- La4RuSb3 in P4/mmm: ML-r²SCAN R(550 nm) 41.5 %
- AgRh₃Zr₂As₄ in P4̄m2: ML-r²SCAN R(550 nm) 49.1 %
- CoAl₃ in R3̄m: ML-r²SCAN R(550 nm) 50.1 %
- Rh₃SnBa₃ in Cmcm: ML-r²SCAN R(550 nm) 48.9 %
- Zr₂AsTe₆ in C2/m: ML-r2SCAN+rVV10 R(550 nm) 37.6 %
- Rh₂Pd₈Te in C2/m: ML-r²SCAN R(550 nm) 67.5 %
- ordered Mg₀.₂Zn₀.₈Rh in P4/mmm: ML-r²SCAN R(550 nm) 47.7 %
- monoclinic Zn₇Mg₄: ML-r²SCAN R(550 nm) 79.3 %
- Zn₂Ni₅La in Immm: ML-r²SCAN R(550 nm) 62.0 %
- NiAgCa₂N₂ in Pmmm: ML-r²SCAN R(550 nm) 27.2 %
- SrLa2YIn8Au4 in P-62m: ML-r²SCAN R(550 nm) 60.6 %
- Ni₂BaSb₂ in C2/m: ML-r²SCAN R(550 nm) 38.7 %
- Ti₃Sc₂SiB₇ in Cmcm: ML-r²SCAN R(550 nm) 46.4 %
- CaAgIn3Ga in Pmma: ML-r²SCAN R(550 nm) 73.4 %
- Sc3PtSr3 in Imm2: ML-r²SCAN R(550 nm) 51.2 %
- IrPd₂Cr in P4/mmm: ML-r²SCAN R(550 nm) 65.1 %
- Co2PdPtGe2 in P4mm: ML-r²SCAN R(550 nm) 47.8 %
- Ca₃In₉Sb₆Ir₄Pd₂ in P3̄1m: ML-r²SCAN R(550 nm) 49.0 %
- Sn₂Ir₃Sc in P3̄m1: ML-r²SCAN R(550 nm) 45.0 %
- La2IrMg3Ga4 in P-4m2: ML-r²SCAN R(550 nm) 56.9 %
- Zn₁₅Cu₂La₂ in R3̄m: ML-r²SCAN R(550 nm) 65.0 %
- W₄Ni₂Tc₃CrTa₈ in Pm: ML-r²SCAN R(550 nm) 57.1 %
- Lu2V6Fe8P7 in Fm-3m: ML-r²SCAN R(550 nm) 54.5 %
- PtAuMgSi₂ in P4/nmm: ML-r²SCAN R(550 nm) 51.2 %
- WV₂HfN in R3m: ML-r²SCAN R(550 nm) 56.2 %
- Ir₆Ni₃In₃Al₅Ca₃ in P1̄: ML-r²SCAN R(550 nm) 54.6 %
- Al₃Ga₂Sc₂Ba in I4: ML-r²SCAN R(550 nm) 54.6 %
- BaMoWP2 in I-4m2: ML-r²SCAN R(550 nm) 42.0 %
- HfGe in Cmcm: ML-r²SCAN R(550 nm) 48.5 %
- AlNi₄Mn₃ in Cmmm: ML-r²SCAN R(550 nm) 48.3 %
- PdCaGeSi in Cmcm: ML-r²SCAN R(550 nm) 41.9 %
- Al₂IrCa in Pnma: ML-r²SCAN R(550 nm) 47.6 %